# Properties predicted by machine learning for real and hypothetical materials

cubic AlAs(110) with a tetragonal Mo5Si3(110) overlayer
functional: ML-r2SCAN+rVV10 with HSE06 band edges
remark: this method failed a lab check
Schottky barrier Φn: 0.78 eV

Ba3V2S8 [R-3m]
functional: ML-r²SCAN
ion-clamped dielectric constant (r²SCAN): 6.22

rhombohedral CdCN2(01-12)/trigonal GeO2(01-11) heterojunction, coincidence cell 2
functional: ML-r2SCAN+rVV10 with HSE06 band edges
valence band step from the substrate to the film: 2.62 eV

VNi7Sn [P2/m]
functional: ML-r2SCAN, quasi-harmonic to first order
αV/3 at room temperature (r2SCAN): 11.5 ×10⁻⁶ K⁻¹

Rb3MoN3 [Cmcm], temperature: 300
functional: ML-r²SCAN
mean κ_lat at room temperature with no phonon–isotope scattering (r2SCAN phonon BTE): 1.53 W m-1 K-1

tetragonal Y2BiO2(001) on a rutile RuO2(100) substrate, coincidence cell 4
functional: ML-r2SCAN+rVV10
remark: this method failed a lab check
work of separation per unit area: 4.14 J m-2

LiSbO3 (lithium antimonate) [R-3], O_i, at the allowed chemical potentials that minimize its formation energy
functional: ML-r2SCAN with HSE06 band edges
remark: further charges may be stable
defect formation energy at mid-gap: 3.10 eV

a-Be0.9Mg0.1O/1L WS2 interface
functional: ML-r2SCAN with hybrid band edges
remark: a learned potential made the glass; this method failed a lab check
conduction band step from the semiconductor to the insulator: 3.49 eV

Ni2Sb4PdAu [P-3m1]
functional: ML-r²SCAN
bulk modulus K: 109 GPa

BeInPS [R3m], S on P's site
functional: ML-r2SCAN+rVV10 with HSE06 band edges
remark: further charges may be stable
charge-state transition level (+1/0) referenced to the VBM: 1.81 eV

Cs2Gd2MnNiTe6(001) surface [P-1], from the bulk band edges
functional: ML-r²SCAN
ionisation energy: 2.30 eV

a-Ti0.34Si0.34Sc0.32OxNy (N/(N+O) = 0.38)
functional: ML-r²SCAN
remark: a learned potential made the glass
formation energy per atom: -2.41 eV per atom

C13H18N4Ge [P-1]
functional: ML-r2SCAN+rVV10
hole effective mass mp*: 7.4 m₀

C15H16O2 [P21]
functional: ML-r2SCAN+rVV10
remark: without LO-TO splitting
maximum zone-center phonon frequency (no LO-TO splitting): 3190 cm⁻¹

Rb18La2Ge6Sb2O29 [R-3m]
functional: ML-HSE06
estimated band gap Eg: 4.05 eV

Mg2IrSi2 [P-31m]
functional: ML-r²SCAN
estimated band gap Eg: 0.00 eV

Al8Cu3Ge4Pt4Au2 [C2/m]
functional: ML-r²SCAN
estimated band gap Eg: 0.00 eV

NbV4Ga2FeAg4 [P1]
functional: ML-r²SCAN
ħω_p: 2.38 eV

ZnxCd1−xSe (x = 0.1875)/InAs heterostructure, (110) orientation, at the in-plane lattice constant of InAs
functional: ML-HSE06+SOC
remark: this method failed a lab check
conduction band step from the first layer to the second layer: -0.33 eV

NaCoO2 [P63mc]
functional: ML-r2SCAN+U, with HSE06's ε∞
static dielectric constant κ: 7.9

amorphous As18Sb12Se70
functional: an ML model of a learned potential
mass density ρm: 4.57 g/cm3

ordered Al4Cd0.5Hg0.5As4Se [P212121]
functional: ML-r²SCAN
ion-clamped dielectric constant (r²SCAN): 8.4

Al15WO24 [R32]
functional: ML-r²SCAN
ε∞: 3.34

orthorhombic perovskite-type CaZrO3(001) with an AgMg(110) overlayer
functional: ML-r2SCAN+rVV10
remark: this method failed a lab check
interface separation energy: 1.15 J m-2

a-Al0.84Zr0.1Ta0.06O1.61
functional: ML-r2SCAN+rVV10
remark: a learned potential made the glass
material density: 3.92 g/cm3

a-Si0.52Ti0.34Sc0.14OxNy (N/(N+O) = 0.11)
functional: an ML model of a learned potential
mass density ρm: 3.05 g/cm3

Ta2Se(001) surface [P4/nmm]
functional: ML-vdW-DF-cx
workfunction: 3.86 eV

AlN(000-1) with a ScSi overlayer
functional: ML-r2SCAN with HSE06 band edges
remark: this method failed a lab check
Schottky barrier Φn: 2.54 eV

K2MgW2O9 [P3m1], Mg vacancy (V_Mg) diffusion, ion charge: 2, path: the easiest
functional: ML-r2SCAN+U on a learned potential's paths
activation energy for migration: 2.06 eV

AgMg2GaS4 [I4mm]
functional: ML-r²SCAN
static dielectric constant κ: 7.6

Zr2Ge3 [Pmmn]
functional: ML-PBEsol
rigidity modulus: 76 GPa

C15H17AuBrN5 [P-1]
functional: ML-HSE06
estimated band gap Eg: 3.86 eV